Task: estimate the ML-r2SCAN+rVV10 result for rhombohedral zinc bromide [R-3m, No. 166] (T/K = 300).
Answer: isotopically pure κph 1.87 W m⁻¹ K⁻¹

Task: estimate the ML-r2SCAN+rVV10 result for monoclinic aluminum thiophosphate [P21/c, No. 14] (T/K = 300).
Answer: isotopically pure κph 3.01 W m⁻¹ K⁻¹

Q: What does ML-r2SCAN meta-GGA give for monoclinic BaRaAg2Ge2Au2S8 [P21, No. 4] (T/K = 300)?
A: The isotopically pure κph is 0.53 W m⁻¹ K⁻¹.

Q: What does ML-r2SCAN meta-GGA give for monoclinic MgV2Se4 [C2/m, No. 12]?
A: The average LTC at 300 K excluding isotope scattering, from r2SCAN Boltzmann transport calculations is 4.4 W m⁻¹ K⁻¹.

Task: estimate the ML-r2SCAN meta-GGA result for monoclinic YLuW2N6 [P21/m, No. 11] (temperature: 300).
Answer: average LTC at 300 K excluding isotope scattering, from r2SCAN Boltzmann transport calculations 6.9 W m⁻¹ K⁻¹

Task: estimate the ML-r2SCAN meta-GGA result for hexagonal La3HoBeS7 [P63, No. 173] (T/K = 300).
Answer: isotopically pure κph 1.84 W m⁻¹ K⁻¹

Task: estimate the ML-r2SCAN+U result for monoclinic Ca2MnSiO6 [P21, No. 4] (T/K = 300).
Answer: isotopically pure κph 4.7 W m⁻¹ K⁻¹

Q: What does ML-r2SCAN meta-GGA give for tetragonal Pr2BeGeO6 [P4/nmm, No. 129] (temperature: 300)?
A: The average LTC at 300 K excluding isotope scattering, from r2SCAN Boltzmann transport calculations is 8.0 W m⁻¹ K⁻¹.

Q: What does ML-r2SCAN+rVV10 give for Zr7Ti7Al3InS46 [P-1] (at 300 K)?
A: The isotopically pure κph is 2.10 W m⁻¹ K⁻¹.

Q: What does ML-r2SCAN meta-GGA give for chalcopyrite BeGeP2 (T/K = 300)?
A: The isotopically pure κph is 78 W m⁻¹ K⁻¹.

Q: What does ML-r2SCAN+rVV10 give for CdTe [F-43m]?
A: The average LTC at 300 K excluding isotope scattering, from r2SCAN Boltzmann transport calculations is 5.5 W m⁻¹ K⁻¹.

Q: What does ML-r2SCAN+rVV10 give for tetragonal Sr3Ti2O7 [I4/mmm, No. 139]?
A: The average LTC at 300 K excluding isotope scattering, from r2SCAN Boltzmann transport calculations is 4.9 W m⁻¹ K⁻¹.